Estimates, from a fitted model

Columns: ML-estimated bulk modulus K [GPa]; ML-estimated Debye temperature [K]; ML-estimated maximum zone-centre phonon frequency [cm⁻¹]; ML-estimated Vickers hardness [HV]
HfCeGe (P4/nmm) 72 230 200 458
molybdenum dinitride 330 745 960 2436
Cd3ZnCs3Cl11 22 174 310 81
Mo5Tm14O36 140 399 850 866
Pt0.14Mo0.86B2 280 707 860 2078
LuLa3Te6 54 196 160 199
RhC (Pnma) 240 449 850 1180
SrRu0.48Mn0.52O3 150 429 730 1083
Cd3O 67 172 260 160
K2MnO3 55 354 690 335
Y0.25Tb0.75B5.9 170 666 1300 2393
Ga2Ba3Ge3O12 90 379 870 712
Ba4TiIr3O12 130 319 730 806
Zr0.5Ti1.5SnC 150 470 590 402
ScO4 76 503 1100 444
As4Sb 46 247 230 177
FeKS2O6 36 348 1100 320
CeCaO3 120 452 590 694
Ir2C 320 336 610 1274
MnNa2Se2H8O12 32 345 2400 132
Gd2HgS4 (I-4) 70 209 330 224
Tl2H5C13Br6O16 12 186 3100 151
ZrGeRu2 230 435 230 911
Mo5Si3O 250 459 540 1180